# ML estimates for real and hypothetical materials (not calculations)

[ML-r2SCAN meta-GGA] monoclinic MgN2OSc2 in P21/m: B_0 = 186 GPa
[ML-HSE06 hybrid DFT] monoclinic C2F2N4SnU in P21/m: clamped-ion dielectric permittivity ε(∞) = 3.88
[ML-r²SCAN+rVV10 with HSE06 band edges] Fm-3m Ir(100) on P-3m1 MgO2H2(0001) (remark: this method failed a lab check): n-SBH = 5.21 eV
[ML-r²SCAN+rVV10] YTe3 homobilayer (remark: this method failed a lab check): work of separation W_sep = 0.380 J/m^2